Estimates, from a fitted model

Columns: ML-estimated highest optical phonon frequency [cm^-1]; ML-estimated atomic volume [Å³]; ML-estimated hardness [GPa]; ML-estimated melting point [K]
Ce2TiTeO4 = 591, 16.6, 6.0, 2088
CeRu4Sn12 [Im-3] = 236, 22, 4.2, 1347
AgLa4Pt = 141, 30, 2.0, 1124
Y2NiPtO6 [P21/c, no. 14] = 653, 11.5, 10, 2018
Cs2TeF6 = 535, 21, 1.1, 792
Hf0.98Ho0.02MnSb2 = 196, 23, 2.7, 1467
Gd6WO12 = 773, 14.0, 7.8, 2331
NaReS4 = 486, 23, 1.6, 823
Li6NiO4 = 691, 8.8, 4.4, 1528
F3Ni = 584, 11.0, 4.8, 888
Tl1.8Co0.2O = 403, 22, 1.3, 801
Li9V8Ga3O29 = 951, 11.7, 5.0, 1037
Ta0.19Ti0.81C = 705, 10.6, 31, 3339
NaCoS2 = 381, 17.3, 2.7, 1272
CaMgZr3Mo2O8 = 683, 12.3, 11, 2073
NiAl2S4 = 517, 18.4, 4.5, 1466
Li2CuMo2O8 = 928, 11.7, 5.4, 1172
IO = 657, 24, 1.5, 456
C0.6Si0.4O2 = 1644, 13.6, 5.2, 702
Rb2AgBiBr6 = 179, 35, 0.66, 782
Ga23Sn50 [P-1, no. 2] = 169, 25, 1.8, 451
Mn0.85Li0.15Pd3 = 235, 14.7, 2.9, 1553
Hg0.98Cd0.02Te = 134, 34, 0.31, 903
Zn0.33Fe2.67O4 = 674, 10.5, 8, 1686
Ho0.05Gd0.95BiPd = 164, 25, 3.4, 1575
BeSiP2 = 613, 16.5, 13, 1990
CsS7 = 519, 28, 0.71, 494
La3W0.99Te0.01Cl3O6 = 783, 16.0, 4.1, 1717
Eu3IrS7 = 361, 21, 3.4, 1684
CaCoSb = 258, 22, 4.4, 1458
SrSi2Fe2O8 = 1062, 12.8, 7.4, 1592
Nb4.52Ta0.25Se4 = 284, 18.7, 5.4, 1846